Surrogate-model predictions for materials that may not exist (not simulated directly)

Task: estimate the ML-DFT-r2SCAN result for Ba2Mg2Ge3 (space group Cmcm).
Answer: G 32 GPa

Q: What does ML-DFT-r2SCAN give for ScPdP (space group I-4)?
A: The G is 58 GPa.

Q: What does ML-DFT-r2SCAN give for ZnCsF4 (space group P4/mmm)?
A: The G is 23 GPa.

Task: estimate the ML-r2SCAN+rVV10 result for Rb3Ca16Mg19MnBi16Sb9 (space group C2/m).
Answer: G 23 GPa

Task: estimate the ML-DFT-r2SCAN result for Sc2CuSi3 (space group P21/m).
Answer: G 67 GPa

Task: estimate the ML-DFT-PBEsol result for Pt2Co10Nb2Ca3 (space group Fmmm).
Answer: G 57 GPa

Task: estimate the ML-DFT-r2SCAN result for AuPd5P (space group P4/mmm).
Answer: G 51 GPa

Task: estimate the ML-r2SCAN+rVV10 result for SnGe4Si3 (space group Amm2).
Answer: G 56 GPa

Task: estimate the ML-DFT-r2SCAN result for MnZr3Hf3S2 (space group P-62m).
Answer: G 70 GPa

Q: What does ML-DFT-r2SCAN give for In4Ag3TlTe8 (space group Pmm2)?
A: The G is 12 GPa.

Q: What does ML-DFT-r2SCAN give for In2Sn2B5C (space group R-3m)?
A: The G is 43 GPa.

Task: estimate the ML-DFT-r2SCAN result for Sn5Ga2Zn2Al3S3 (space group Cmcm).
Answer: G 28 GPa

Task: estimate the ML-DFT-r2SCAN result for PdCuMn2 (space group Cm).
Answer: G 55 GPa

Task: estimate the ML-r2SCAN+rVV10 result for MnPbCaF6 (space group P312).
Answer: G 19 GPa

Task: estimate the ML-DFT-r2SCAN result for SnZnLi2S4 (space group C2/m).
Answer: G 23 GPa

Q: What does ML-r2SCAN+rVV10 give for InCd6Sb4Cl3 (space group R3)?
A: The G is 9 GPa.

Task: estimate the ML-DFT-PBEsol result for CaCuAgGe2 (space group I-4m2).
Answer: G 37 GPa

Task: estimate the ML-DFT-r2SCAN result for Mg5Pd4Sn (space group P4/mmm).
Answer: G 25 GPa

Task: estimate the ML-r2SCAN+U result for ZnMgCaF6 (space group P-31c).
Answer: G 37 GPa

Q: What does ML-r2SCAN+rVV10 give for GaCd2LiTe4 (space group Pmn21)?
A: The G is 13 GPa.

Q: What does ML-DFT-r2SCAN give for ScCu6Ge5 (space group Amm2)?
A: The G is 41 GPa.

Task: estimate the ML-DFT-r2SCAN result for Ba2Zn2In (space group Cmmm).
Answer: G 14 GPa

Task: estimate the ML-r2SCAN+rVV10 result for Ti3GeO8 (space group Cmmm).
Answer: G 127 GPa

Task: estimate the ML-DFT-r2SCAN result for PtRhSrGe2 (space group I-4m2).
Answer: G 42 GPa